# A fitted model's guesses for possibly hypothetical materials (not calculations)

Calculations on a-Si0.6Al0.4O1.54N0.17 deposited on 1L-WSe2 with ML-r²SCAN with hybrid band edges (remark: a learned potential made the glass; this method failed a lab check) yield an electron barrier of 1.79 eV.
Calculations on a-La0.9Ca0.1O1.24N0.14 deposited on 1L-WS2 with ML-r²SCAN with hybrid band edges (remark: a learned potential made the glass; this method failed a lab check) yield an electron barrier of 2.74 eV.
With ML-r²SCAN with hybrid band edges, we obtain for a-TaTiN3 deposited on GaN (remark: a learned potential made the glass; this method failed a lab check) an electron barrier of 0.08 eV.
Calculations on a-Zn0.6Si0.4O1.4 deposited on Si with ML-r²SCAN with hybrid band edges (remark: a learned potential made the glass; this method failed a lab check) yield an electron barrier of 0.51 eV.